Surrogate-model predictions

I41/amd YSi2(101) on Cmce CoGe2(111); ML-estimated r²SCAN+rVV10; work of separation (WoS) 2.17 J/m^2
P-6m2 WN(0001) on Fm-3m Co2MnSi(111); ML-estimated r²SCAN+rVV10; work of separation (WoS) 5.79 J/m^2
Ni3Se2(10-11)/NbAu2(11-20) stack; ML-estimated r²SCAN+rVV10; work of separation (WoS) 2.13 J/m^2
NaCl(100)/monoclinic Al2O3(100) stack; ML-estimated r²SCAN+rVV10; work of separation (WoS) 0.3 J/m^2
MgCu2(100)/β-W(100) stack; ML-estimated r²SCAN+rVV10; work of separation (WoS) 4.36 J/m^2
Re(0001) in contact with SiO2(111) (α-cristobalite structure); ML-estimated r²SCAN+rVV10 (remark: this method failed a lab check: a work of adhesion's change between two substrates); interfacial cleavage energy 1 J/m^2
Er(10-10)/ScS(100) stack; ML-estimated r²SCAN+rVV10; work of separation (WoS) 1.62 J/m^2
ThTe(110)/tetragonal MoO2(001) stack; ML-estimated r²SCAN+rVV10; work of separation (WoS) 2.32 J/m^2
P21/c MoO2(100) on Pnma LaBO3(011); ML-estimated r²SCAN+rVV10 (remark: this method failed a lab check: work of separation); work of separation (WoS) 1.33 J/m^2
Fd-3m YNi2(110) on P-6m2 InSe(0001); ML-estimated r²SCAN+rVV10 (remark: this method failed a lab check: work of separation); work of separation (WoS) 1.43 J/m^2
NbGe2(0001)/In(110) stack; ML-estimated r²SCAN+rVV10; work of separation (WoS) 1.68 J/m^2
GaAsO4(01-12)/BeF2(10-10) stack; ML-estimated r²SCAN+rVV10; work of separation (WoS) 1.58 J/m^2
Nb3S4(10-10)/monoclinic BiVO4(11-1) stack; ML-estimated r²SCAN+rVV10 (remark: this method failed a lab check: work of separation); work of separation (WoS) 1.35 J/m^2
HoS(100)/Hf5Te4(110) stack; ML-estimated r²SCAN+rVV10; work of separation (WoS) 1.08 J/m^2
ZrTe(10-11)/NiSi(111) stack; ML-estimated r²SCAN+rVV10; work of separation (WoS) 2.77 J/m^2
Pt2Ge(10-10)/CaSO4(010) stack; ML-estimated r²SCAN+rVV10 (remark: this method failed a lab check: work of separation); work of separation (WoS) 0.38 J/m^2
P21212 Pd7Se4(010) on Immm LiC(011); ML-estimated r²SCAN+rVV10 (remark: this method failed a lab check: work of separation); work of separation (WoS) 1.28 J/m^2
P63/mmc Co(10-11) on P63/mmc TiSe(10-10); ML-estimated r²SCAN+rVV10; work of separation (WoS) 2.75 J/m^2
HoTl(110)/Pd4Se(100) stack; ML-estimated r²SCAN+rVV10; work of separation (WoS) 3.58 J/m^2
P6/mmm HfB2(11-20) on Pm-3m MgPd(110); ML-estimated r²SCAN+rVV10; work of separation (WoS) 2.98 J/m^2
SnNb2O6(100)/BeSiN2(100) stack; ML-estimated r²SCAN+rVV10; work of separation (WoS) 1.37 J/m^2
Ca(111)/AlP(111)A stack; ML-estimated r²SCAN+rVV10 (remark: this method failed a lab check: work of separation); work of separation (WoS) 1.88 J/m^2
TaTe2(20-1)/Ag(110) stack; ML-estimated r²SCAN+rVV10; work of separation (WoS) 1 J/m^2
Er(10-11)/HfB2(0001) stack; ML-estimated r²SCAN+rVV10; work of separation (WoS) 4.72 J/m^2